All values below are estimates from a machine-learned model of what the named method would give, not calculations or measurements. Some random noise has been added.

Question: For the chromium interstitial at the boundary between SiGe (100) and a film of a-Dy2O3 (remark: an idealized interface; a learned potential made the glass), what is the solute segregation energy (energy with the dopant at its preferred interface site less that with it in the semiconductor) in surrogate DFT (r2SCAN)? Answer: about -2.43 eV.
Surrogate DFT (r2SCAN) best-site segregation energy for substitutional indium in the interfacial region of NiGa/germanium (100) (remark: an idealized interface): about -0.4 eV.
The segregation energy per dopant atom that surrogate DFT (r2SCAN) assigns to substitutional boron in the interfacial region of Pt2Ga3 (relaxed from COD 7221119)/silicon (111) (remark: an idealized interface) is about -0.5 eV.
At the surrogate DFT (r2SCAN) level, the segregation energy for an extra cobalt atom between lattice sites located at the silicon (110)/palladium monosilicide boundary (remark: an idealized interface) is -1.3 eV.
Checked the surrogate DFT (r2SCAN) interface segregation energy for arsenic occupying one Ge site at the Mo8P5 (relaxed from COD 1527600)/germanium (100) interface (remark: an idealized interface) and got -1.0 eV.
The best-site segregation energy (interface minus semiconductor interior) obtained with surrogate DFT (r2SCAN) for interstitial sulfur at the boundary between silicon (100) and a film of PdGa (relaxed from COD 8103055) (remark: an idealized interface) is -1.90 eV.
For a single aluminum interstitial sitting between the V3Ge film and the silicon (111) surface (remark: an idealized interface), the interfacial segregation energy expected from surrogate DFT (r2SCAN) is -2.8 eV.
In surrogate DFT (r2SCAN), the segregation energy (dopant energy at the best interface site minus that inside the semiconductor) associated with tungsten at an interstitial site at the boundary between SiGe (100) and a film of YGe (CrB type) (remark: an idealized interface) is -2.1 eV.
The predicted segregation energy (final minus initial energy as the dopant leaves the semiconductor interior for the best interface site) for substitutional gallium on the Ge site at an interface site in the indium/germanium (111) stack (remark: an idealized interface), using surrogate DFT (r2SCAN), is -0.3 eV.
The short answer is that the surrogate DFT (r2SCAN) bulk-to-interface segregation energy for silver at an interstitial site at the interface that SiGe (110) forms with scandium monosilicide (CrB type) (remark: an idealized interface) is -2.49 eV.
Property: dopant segregation energy (best interface site relative to the semiconductor interior, negative if the interface is preferred); system: the tantalum carbide/germanium (110) heterointerface hosting an interstitial copper atom (remark: an idealized interface); surrogate DFT (r2SCAN) value: -1.9 eV.
Applied to nitrogen on a host lattice site at the interface of calcium on silicon (100) (remark: an idealized interface), surrogate DFT (r2SCAN) gives the segregation energy per dopant atom as about -2.89 eV.
When the Al_Si substitutional defect at the interface of silicon (100) with an overlayer of a-Al2Ti2O7 (remark: an idealized interface; a learned potential made the glass) is treated with surrogate DFT (r2SCAN), the segregation energy (final minus initial energy as the dopant leaves the semiconductor interior for the best interface site) is -1.0 eV.
This section concerns one tantalum atom in an interstitial position at the interface that SiGe (100) forms with a-Hf0.9Si0.1O1.45N0.36 (remark: an idealized interface; a learned potential made the glass), whose segregation energy (dopant energy at the best interface site minus that inside the semiconductor) in surrogate DFT (r2SCAN) is -3.21 eV.
